Learned estimates of DFT results for materials that may not exist (not first-principles results).

face-centered cubic rhodium, single magnesium impurity atom / ML-r²SCAN / E$_{sol}$ relative to the pure solute element: -0.83 eV